Estimates, from a fitted model

Columns: ML-estimated lattice constant a [ångströms]; ML-estimated atomic volume Ω [Å³ per atom]; ML-estimated bulk modulus [GPa]; ML-estimated Vickers hardness H_V [GPa]
NaPH$_{6}$ (space group R-3, No. 148) 7.61, 11.5, 10.6, 1.3
Ti$_{0.2}$Zr$_{0.8}$Zn$_{2}$ (space group Fd-3m, No. 227) 7.94, 16.6, 108, 6.0
Nb$_{4}$MoC$_{4}$ (space group I4/m, No. 87) 7.09, 11.9, 263, 15
Rb2TeC2 (space group P-3m1) 6.288, 30, 20.6, 1.5
Ca(FeP$_{3}$)$_{4}$ (space group Im-3, No. 204) 7.78, 13.9, 148, 11
Lu(Ru$_{2}$Ge)$_{2}$ (space group P4$_{2}$/mnm, No. 136) 7.32, 15.3, 202, 7.0
La$_{0.81}$Sr$_{0.19}$FeO$_{3}$ (space group R-3c, No. 167) 5.688, 12.2, 165, 8
Gd7VI12 (space group R-3) 11.32, 37, 21.6, 1.5